Estimated by a model fitted to DFT

silicon, nearest-neighbour configuration of a single Bi atom replacing Si and the Cr_i defect by ML-HSE06 => binding energy in the neutral charge state 0.26 eV
alpha-Al2O3 in R-3c, nearest-neighbour pair of the Fe-on-Al substitution and the Li-on-Al substitution by surrogate HSE06 => complex binding energy for total charge -1 0.94 eV
zinc-blende GaAs, 1NN complex of Sr on the Ga sublattice with a single Sr atom replacing Ga by ML-estimated HSE06 => neutral-state association energy 0.44 eV
wurtzite GaN, first-neighbour pair formed by a single B atom replacing Ga and O at an interstitial site by ML-predicted HSE06 => binding energy in the neutral charge state 0.92 eV
C, +1 state of the Ga_C-V_C pair, diamond-cubic by ML-estimated r2SCAN => migration energy 9.26 eV
diamond-cubic Ge in Fd-3m, complex of Sn occupying one Ge site and Pd occupying one Ge site at nearest-neighbour separation by surrogate HSE06 => binding energy (positive if they attract) (Pd_Ge(-1) + Sn_Ge(0) → Pd_Ge–Sn_Ge(-1)) 0.11 eV
m-ZrO2, B_Zr substitutional defect as a nearest neighbour of an extra C atom between lattice sites by ML-predicted HSE06 (remark: shallow levels aren't counted) => +3/+1 level below the conduction band minimum 2.38 eV
ZnO in P63mc, Ti migration by the interstitial mechanism, wurtzite, charge +1 by ML-predicted r2SCAN => migration barrier 0.98 eV
hexagonal BN, Be_B-Li_i pair by ML-predicted HSE06 => binding energy for Be_B(-1) + Li_i(+1) → Be_B–Li_i(0) 1.67 eV
hexagonal La2O3 in P-3m1, Y on La's site next to interstitial K by surrogate HSE06 => binding energy when E_F lies at mid-gap 0.23 eV
wurtzite AlN, nearest-neighbour configuration of Sc substituting for Al and substitutional P on the Al site by ML-predicted HSE06 => binding energy at E_F = mid-gap 0.13 eV
bixbyite In2O3 in Ia-3, Sr on the In sublattice paired with the Cd-on-In substitution at nearest-neighbour distance by ML-HSE06 => complex binding energy, Cd_In(0) + Sr_In(-1) → Cd_In–Sr_In(-1) 0.3 eV
Ga2O3 in C2/m, Au migration by the interstitial mechanism, β-phase, charge -1 by estimated HSE06 => migration barrier 0.83 eV
alpha-quartz SiO2 in P3221, 1NN complex of N at an interstitial site with a single Li atom replacing Si by ML-HSE06 => binding energy (positive if they attract) (Li_Si(-1) + N_i(0) → Li_Si–N_i(-1)) 4.06 eV
ZnSe, +1 state of interstitial Pd, zinc-blende by surrogate r2SCAN => migration barrier 0.2 eV
cassiterite (SnO2), substitutional gallium on the tin sublattice paired with a Li_Sn substitution by ML-estimated HSE06 (remark: shallow levels aren't counted) => transition level above valence band (+1/0) 0.52 eV
polar orthorhombic HfO2, Sn substituting for Hf next to Ta on the Hf site by ML-estimated HSE06 => binding energy (positive if they attract) (Sn_Hf(-2) + Ta_Hf(-1) → Sn_Hf–Ta_Hf(-3)) -0.05 eV
zinc-blende CdTe, Cr interstitial directly beside the Re-on-Cd substitution by ML-HSE06 => binding energy evaluated at the valence band's top -0.39 eV
Hf0.5Zr0.5O2 in hafnia's polar orthorhombic form, with Hf and Zr in alternate (001) planes, H interstitial beside a Cr interstitial by ML-predicted HSE06 (remark: shallow levels aren't counted) => transition level for -1/-2 relative to the VBM 5.05 eV
rhombohedral LAO, vanadium hopping between interstitial positions, q=+5 by ML-r2SCAN => migration barrier 2.66 eV
rutile GeO2, nearest-neighbour configuration of one N atom in place of a host O atom and substitutional Mg on the Ge site by ML-predicted HSE06 (remark: shallow levels aren't counted) => transition level above valence band (+3/+2) 0.95 eV
crystalline InGaZnO4, with Ga and Zn ordered in rows, Zr replacing an In atom beside Sb in place of one Zn atom by ML-estimated HSE06 => complex binding energy for total charge +2 -0.14 eV
cubic BAs in F-43m, nearest-neighbour pair of the N-on-As substitution and one S atom in place of a host As atom by surrogate HSE06 => pair binding energy at total charge -1 0.86 eV
zinc-blende ZnS, complex of a Ge_Zn substitution and interstitial Be by ML-HSE06 => binding energy (positive if they attract) (Fermi level at the conduction band's bottom) 0.76 eV